a-BiZrHfOx (Bi:Zr:Hf = 52:30:18)
functional: ML-r2SCAN with HSE06's shift
remark: a learned potential made the glass; this method failed a lab check
estimated band gap energy by the Tauc method: 3.53 eV

a-TeAlNbOx (Te:Al:Nb = 73:14:13)
functional: ML-r2SCAN with HSE06's shift
remark: a learned potential made the glass; this method failed a lab check
estimated band gap energy by the Tauc method: 3.66 eV

amorphous titanium hafnium zirconium silicon oxide (Hf/(Ti+Hf+Zr+Si) = 0.3, Zr/(Ti+Hf+Zr+Si) = 0.2, Si/(Ti+Hf+Zr+Si) = 0.08)
functional: ML-r2SCAN with HSE06's shift
remark: a learned potential made the glass; this method failed a lab check
estimated band gap energy by the Tauc method: 4.29 eV

amorphous Co42Si29Ba29 oxide
functional: ML-r2SCAN with HSE06's shift
remark: a learned potential made the glass; this method failed a lab check
estimated band gap energy by the Tauc method: 4.19 eV

amorphous Mo80Nb20 oxide
functional: ML-r2SCAN with HSE06's shift
remark: a learned potential made the glass; this method failed a lab check
estimated band gap energy by the Tauc method: 3.90 eV

a-Al–Ge–Te–Se (12 at.% Al, 22 at.% Ge, 25 at.% Te and 41 at.% Se)
functional: ML-r2SCAN with HSE06's shift
remark: a learned potential made the glass; this method failed a lab check
estimated band gap energy by the Tauc method: 1.01 eV

a-TaHfAlLaOx (Ta:Hf:Al:La = 36:26:26:12)
functional: ML-r2SCAN with HSE06's shift
remark: a learned potential made the glass; this method failed a lab check
estimated band gap energy by the Tauc method: 5.00 eV

amorphous tellurium titanium oxide (Ti/(Te+Ti) = 0.26)
functional: ML-r2SCAN with HSE06's shift
remark: a learned potential made the glass; this method failed a lab check
estimated band gap energy by the Tauc method: 3.54 eV

a-Ti–As–Se (21 at.% Ti, 23 at.% As and 56 at.% Se)
functional: ML-r2SCAN with HSE06's shift
remark: a learned potential made the glass; this method failed a lab check
estimated band gap energy by the Tauc method: 1.50 eV

a-HfAlNbOx (Hf:Al:Nb = 43:33:24)
functional: ML-r2SCAN with HSE06's shift
remark: a learned potential made the glass; this method failed a lab check
estimated band gap energy by the Tauc method: 4.40 eV

amorphous Hf57Fe43 oxynitride with 38% N
functional: ML-r2SCAN with HSE06's shift
remark: a learned potential made the glass; this method failed a lab check
estimated band gap energy by the Tauc method: 3.18 eV

amorphous Sb21Ge17S54Te8
functional: ML-r2SCAN with HSE06's shift
remark: a learned potential made the glass; this method failed a lab check
estimated band gap energy by the Tauc method: 1.75 eV

SnAs metallic glass (atomic ratio Sn:As = 90:10)
functional: ML-r2SCAN with HSE06's shift
remark: a learned potential made the glass; this method failed a lab check
estimated band gap energy by the Tauc method: 0.35 eV

a-SiGeAlOx (Si:Ge:Al = 73:17:10)
functional: ML-r2SCAN with HSE06's shift
remark: a learned potential made the glass; this method failed a lab check
estimated band gap energy by the Tauc method: 5.96 eV

amorphous Hf88Ba12 oxynitride with 50% N
functional: ML-r2SCAN with HSE06's shift
remark: a learned potential made the glass; this method failed a lab check
estimated band gap energy by the Tauc method: 3.19 eV

a-Si-Ca-O-N (cation ratio Si:Ca = 91:9, N/(N+O) = 0.34)
functional: ML-r2SCAN with HSE06's shift
remark: a learned potential made the glass; this method failed a lab check
estimated band gap energy by the Tauc method: 5.41 eV

a-As–Te–Se–S (47 at.% As, 23 at.% Te, 13 at.% Se and 17 at.% S)
functional: ML-r2SCAN with HSE06's shift
remark: a learned potential made the glass; this method failed a lab check
estimated band gap energy by the Tauc method: 1.07 eV

amorphous As56W16In14Si14 oxide
functional: ML-r2SCAN with HSE06's shift
remark: a learned potential made the glass; this method failed a lab check
estimated band gap energy by the Tauc method: 4.30 eV

amorphous Ba44La34Y22 oxide
functional: ML-r2SCAN with HSE06's shift
remark: a learned potential made the glass; this method failed a lab check
estimated band gap energy by the Tauc method: 4.34 eV

amorphous Y76Hf20Zr4 oxynitride with 44% N
functional: ML-r2SCAN with HSE06's shift
remark: a learned potential made the glass; this method failed a lab check
estimated band gap energy by the Tauc method: 3.20 eV

a-Ag–In–Si–Te (35 at.% Ag, 5 at.% In, 17 at.% Si and 43 at.% Te)
functional: ML-r2SCAN with HSE06's shift
remark: a learned potential made the glass; this method failed a lab check
estimated band gap energy by the Tauc method: 0.75 eV

amorphous Te47Nb21Bi17Ta15 oxide
functional: ML-r2SCAN with HSE06's shift
remark: a learned potential made the glass; this method failed a lab check
estimated band gap energy by the Tauc method: 3.71 eV

amorphous W75Co12La10Y3 oxide
functional: ML-r2SCAN with HSE06's shift
remark: a learned potential made the glass; this method failed a lab check
estimated band gap energy by the Tauc method: 4.14 eV

a-Sb–P–Te–Se (48 at.% Sb, 4 at.% P, 24 at.% Te and 24 at.% Se)
functional: ML-r2SCAN with HSE06's shift
remark: a learned potential made the glass; this method failed a lab check
estimated band gap energy by the Tauc method: 0.64 eV